Formula; Symmetry; System; Functional; Remark; Result
c-BN(001) contacted by TiSb₂; -; -; ML-DFT (r2SCAN); -; interfacial energy 3.8 J m⁻²
SrF₂(111) (fluorite structure)/Ni(111) interface; -; -; ML-r2SCAN+rVV10; this method failed a lab check; W_sep 0.6 J m⁻²
Ga2AsP; I-42d; (103) surface, from the bulk band edges; ML-DFT (r2SCAN); -; ionization potential (IP) 5.2 eV
SbO(AsO4); P212121; Si on Sb's site; ML-hybrid DFT (HSE06); further charges may be stable; acceptor ionization energy (0/-1) 1.5 eV